ML estimates for possibly hypothetical materials.

compound; symmetry; theory; remark; result
In0.375Ga0.625As0.125Sb0.875/InN on InAs(001); -; ML-HSE06+SOC; this method failed a lab check; valence-band offset (In₀.₃₇₅Ga₀.₆₂₅As₀.₁₂₅Sb₀.₈₇₅ minus InN) 0.83 eV
Ag3 As3 Cs2 K2; Pmm2; ML-r2SCAN+rVV10; -; effective mass of holes 1.00 m_e
amorphous As74Al17Ti9 oxide; -; ML-DFT (r2SCAN); a learned potential made the glass; predicted band gap including tail states 3.25 eV
Sc1 Zr1; R3̄m; ML-DFT (r2SCAN); -; E_form 0.06 eV per atom